Estimated by a model fitted to DFT

A nearest-neighbor pair of a K atom at an interstitial site and a Si_Hf substitution in baddeleyite-type HfO2 was studied in surrogate HSE06, where its binding energy for E_F pinned at the host's own trapped hole's level equals 0.31 eV.